actinium oxyfluoride in P4/nmm, #129, at 300 K; ML-r2SCAN meta-GGA; isotopically pure κ$_{ph}$: 7.2 W/m-K
LiAg$_{2}$Zn (201) in Pnma, #62; ML-r2SCAN meta-GGA; vacuum work function: 3.85 eV
MgBe2Ga2N4 in P-3m1, (0001) surface, from the bulk band edges; ML-r2SCAN meta-GGA; E$_{vac}$ − E$_{VBM}$: 4.34 eV
Co2Sn3 in P-3m1, (0001) surface; ML-r2SCAN meta-GGA; vacuum work function: 4.46 eV
Cu$_{2}$CdSiSeS$_{3}$ in Cm, #8, substitutional Cl impurity at the Se site (ClSe); ML-HSE06 hybrid DFT (remark: further charges may be stable); (0/−1) defect level above the top of the valence band: 2.11 eV
titanium in P6$_{3}$/mmc, #194, dilute-limit Si incorporation; ML-r2SCAN meta-GGA; heat of solution ΔH$_{sol}$ from the pure element: -1.37 eV
BL MoAg$_{2}$Se$_{4}$; ML-r2SCAN+rVV10 (remark: this method failed a lab check); reversible work of separation per unit interface area: 0.290 J/m2
zirconium in P6$_{3}$/mmc, #194, dilute-limit Te incorporation; ML-r2SCAN meta-GGA; heat of solution ΔH$_{sol}$ from the pure element: -1.09 eV
KZn2(BO3)Cl2 in R32, #155, Cr_{Zn}; ML-HSE06 hybrid DFT (remark: further charges may be stable); (0/−1) defect level above the top of the valence band: 5.22 eV
AcMgIO$_{6}$ in P312, #149; ML-r2SCAN meta-GGA; ion-clamped dielectric constant: 3.34
TaIr$_{3}$ in contact with β-Ga$_{2}$O$_{3}$($\bar{2}$01); ML-r2SCAN with HSE06 band edges (remark: this method failed a lab check); n-SBH: 0.37 eV
ScHfIn2 in P4/mmm; ML-r2SCAN meta-GGA; ħω_p: 4.43 eV
K$_{3}$Cu$_{4}$F$_{12}$ in Im$\bar{3}$, #204; ML-r2SCAN meta-GGA; ħω_p: 1.80 eV
TmSb3O9 in C2/c; ML-r2SCAN+U; shear modulus μ: 87 GPa
MgAl$_{4}$ in P$\bar{3}$m1, #164; ML-r2SCAN+rVV10; estimated energy gap: 0.00 eV
LaV$_{2}$ (001) in I4/mmm, #139; ML-r2SCAN meta-GGA; vacuum work function: 2.60 eV